ML-DFT-r2SCAN gives orthorhombic Ba6Zr6Sc9Pd5O4 (Cmmm) a Poisson ratio of 0.290.

ML-DFT-r2SCAN gives tetragonal YRu4B4 (I41/acd) a Poisson ratio of 0.311.

ML-DFT-r2SCAN gives tetragonal CuAmOTe (P4/nmm) a Poisson ratio of 0.330.

ML-DFT-r2SCAN predicts that Sr8Y3Mn4O18 (Pm-3m) has a Poisson ratio of 0.268.